# Learned estimates of DFT results for materials that may not exist

When C26H22N6S8 [P-1] is calculated with ML-DFT (r2SCAN) (remark: without LO-TO splitting), the ω_max(Γ) is 3195 cm⁻¹.
When the In–Ba antisite pair in Ba2InGe [P21/m] (charge: 0) is calculated with ML-DFT (r2SCAN), the formation energy of a close antisite pair is 2.4 eV.
When Ge-O-N glass (N/(N+O) = 0.17) is calculated with an ML model of a learned potential, the mass density is 3.5 g/cm^3.
When MnRhN2 [P4/mmm] is calculated with ML-DFT (r2SCAN), the G-modulus is 108 GPa.
When the La0.5Y0.5AlO3/KNb0.5Sb0.5O3 interface, (001) orientation, at the in-plane lattice constant of LSAT is calculated with an ML model of a dielectric-dependent hybrid + spin-orbit coupling (remark: this method failed a lab check), the conduction-band edge of KNb0.5Sb0.5O3 above that of La0.5Y0.5AlO3 is -2.0 eV.
We ran ML-DFT (r2SCAN) on Bi4O3(BO3)2 [P21/c] (remark: without LO-TO splitting) and found that its ω_max(Γ) is 1334 cm⁻¹.
When a Cr(110) contact to monolayer InSe is calculated with ML-r²SCAN+rVV10, the work of adhesion W_adh for rigid separation is 4.0 J/m^2.
We ran ML-r²SCAN+rVV10 on Hf0.73Nb0.15Ti0.12Ox glass (remark: a learned potential made the glass) and found that its formation energy E_f is -3.6 eV/atom.
When Pmmn CuTe(001) on P-3m1 MgAl2C2(0001) is calculated with ML-r²SCAN+rVV10 (remark: this method failed a lab check), the ideal work of separation (W_sep) is 0.4 J/m^2.
We ran ML-r²SCAN+rVV10 on Gd4Te3Se4 [C2/m] and found that its formation enthalpy is -1.8 eV/atom.
When the β-Al0.5In0.5GaO3/β-Ga2O3 interface, (001) orientation, at the in-plane lattice constant of β-Al0.25In0.25Ga1.5O3 is calculated with an ML model of a dielectric-dependent hybrid + spin-orbit coupling (remark: this method failed a lab check), the conduction-band edge of β-Ga2O3 above that of β-Al0.5In0.5GaO3 is 0.0 eV.
We ran ML-DFT (r2SCAN) on CaBeZn [P3m1] and found that its bulk elastic modulus is 43 GPa.
When Mg vacancy (V_Mg) diffusion in MgZnSe2 [Pmc21] (ion charge: 2, path: the easiest) is calculated with ML-r²SCAN on a learned potential's paths, the Em is 0.8 eV.
We ran ML-DFT (r2SCAN) on a neutral Pd vacancy in CsCo3Te2Pd3 [P4/mmm] (Pd-rich) and found that its defect formation energy is 0.8 eV.
We ran ML-hybrid DFT (HSE06) on an Al self-interstitial in MgAl2O4 [P21/m] (remark: further charges may be stable) and found that its (+/0) level relative to the valence band maximum is 6.8 eV.
We ran ML-r²SCAN+rVV10 with HSE06 band edges on a NiSi2(111) contact to monolayer α-In2Se3 (octahedral In down) (remark: this method failed a lab check) and found that its Schottky barrier to the conduction band is -0.4 eV.
When La3Zn6Ag9Mo [I4mm] is calculated with ML-r²SCAN+rVV10, the bulk elastic modulus is 89 GPa.
When GeAsSe in bilayer form is calculated with ML-r²SCAN+rVV10 (remark: this method failed a lab check), the work of adhesion (Wad) is 0.27 J/m^2.
We ran ML-DFT (r2SCAN) on Ca3Rh4Ge12 [P63/mmc] and found that its plasma energy ħω_p is 2.2 eV.
We ran ML-DFT (r2SCAN) on a Sr3Pt gate electrode on SiO2 (remark: a learned potential made the glass) and found that its work of adhesion Wad for rigid separation is 2.4 J/m^2.
We ran ML-r²SCAN+rVV10 on the (11-20) surface plane of Mg2Al2Se4S [P3m1] and found that its surface energy σ is 0.7 J/m^2.
We ran ML-DFT (r2SCAN) on La2NiIr3As4 [P-4m2] and found that its plasma energy ħω_p is 3.5 eV.
We ran ML-r²SCAN+rVV10 on CuCrO4 [C2/c] and found that its bulk elastic modulus is 36 GPa.
We ran ML-DFT (r2SCAN) on SrGa2Si2 [P-3m1] and found that its bulk elastic modulus is 61 GPa.